# ML estimates for possibly hypothetical materials

Calculations on Nb7Ga10Ag7Ir23 (space group P4mm) with ML-r²SCAN yield a predicted energy gap of 0.0 eV. With ML-HSE06, we obtain for the (101) surface of Hg3BeS4 (space group I-42m) (from the bulk band edges) an ionisation energy of 6.4 eV. Calculations on rhombohedral Co3Cu3SiSe7 (space group R3m) with ML-r2SCAN+rVV10 yield a bulk modulus B_0 of 84 GPa. Calculations on the (102) surface of Sr6La2Pb9Se12S5 (space group P21/c) (from the bulk band edges) with ML-HSE06 yield an ionisation energy of 4.6 eV. Calculations on Sc5Ge4 (space group P1) with ML-r²SCAN yield a shear elastic modulus of 49 GPa. Calculations on Si-Al-Sc-O-N glass (cation ratio Si:Al:Sc = 52:37:11, N/(N+O) = 0.4) with ML-r²SCAN (remark: a learned potential made the glass) yield a formation energy E_f of -2.3 eV per atom. With ML-HSE06+SOC, we obtain for a HgxCd1−xTe (x = 0.6875)/HgxMg1−xTe (x = 0.3125) heterostructure on CdTe(001) (remark: this method failed a lab check) a band offset VBM(Hg0.6875Cd0.3125Te) − VBM(Hg0.3125Mg0.6875Te) of 0.6 eV. Calculations on Cl_F in cubic BaF2 (barium fluoride) (space group Fm-3m) (growth conditions giving the lowest defect formation energy) with ML-r2SCAN with HSE06 band edges (remark: further charges may be stable) yield an energy of defect formation with the Fermi level at the gap centre of 1.1 eV.